Task: estimate the ML-DFT (r2SCAN) result for CaBiO2F (space group P4mm).
Answer: strongest infrared line 323 cm-1

Task: estimate the ML-DFT (r2SCAN) result for Ba6CuTi5 (space group P2/m).
Answer: mean interband ε2 from 800 to 2500 nm 29.7

Q: What does ML-B3LYP give for Ti2GeO6 (space group P-31m)?
A: The density is 5.05 g/cm³.

Q: What does ML-DFT (r2SCAN) give for Au12Ti3Sc (space group P4/mmm)?
A: The interband ε2 (1 eV) is 32.2.

Q: What does ML-r²SCAN+rVV10 give for Pr2B4O8ICl (space group Pm)?
A: The minimum lattice thermal conductivity is 1.17 W/(m K).

Task: estimate the ML-DFT (r2SCAN) result for SnIrCoMg (space group F-43m).
Answer: largest spin moment within a sphere 1.43 μB

Task: estimate the ML-DD-RSH-CAM result for the V_F defect in KAsF6 (space group R-3m) (remark: further charges may be stable).
Answer: transition level below conduction band (+1/0) 4.86 eV

Q: What does ML-DFT (r2SCAN) give for Pd3Mn2Li (space group C2/m)?
A: The density is 8.41 g/cm³.